These calculated values have been blurred a little, so none is exact

At the approximate HSE06 level, Ti hopping between interstitial positions in SiC (silicon carbide) (F$\bar{4}$3m, #216) (3C, +4 charge state) shows a 3D migration barrier of 3.81 eV.